Surrogate-model predictions

At the surrogate r2SCAN+rVV10 level, Ba(110) on top of Ta2C(01−12) (remark: this method has passed no lab check, and failed one on pairs that react) shows a work of separation of 1.76 J/m².
According to surrogate r2SCAN+rVV10, Cr(110) on top of Al-ended LiAlO2(101) (remark: this method failed a lab check: a work of adhesion's change between two substrates) has a work of separation of 1.91 J/m².
According to surrogate r2SCAN+rVV10, InGaP2(100) [zincblende (110)]/InP(110) has a work of separation of 1.78 J/m².
At the surrogate r2SCAN+rVV10 level, SrSiO3(11-1)/tetragonal ZrO2(100) shows a work of separation of 0.83 J/m².
At the surrogate r2SCAN+rVV10 level, MoC(10-10)/FeP2(101) (remark: this method failed a lab check: work of separation) shows a work of separation of 3.84 J/m².
According to surrogate r2SCAN+rVV10, Y5Si3(10-10)/TaO2(100) has a work of separation of 2.2 J/m².
At the surrogate r2SCAN+rVV10 level, Pnma GaO2H(100) on P4/nmm PbBrF(001) shows a work of separation of 0.22 J/m².
At the surrogate r2SCAN+rVV10 level, Hf(0001) on top of rutile-structured SiO2(110) (remark: this method failed a lab check: a work of adhesion's change between two substrates) shows a work of separation of 2.15 J/m².
According to surrogate r2SCAN+rVV10, YPd3(111)/YCu5(0001) has a work of separation of 3.44 J/m².
At the surrogate r2SCAN+rVV10 level, Mn3Ga(001)/CaO(100) (remark: this method failed a lab check: work of separation) shows a work of separation of 1 J/m².
According to surrogate r2SCAN+rVV10, LiTl(110)/ScGe2(021) has a work of separation of 1.39 J/m².
According to surrogate r2SCAN+rVV10, LaRh2(100)/Y3TaO7(010) (remark: this method failed a lab check: work of separation) has a work of separation of 2.3 J/m².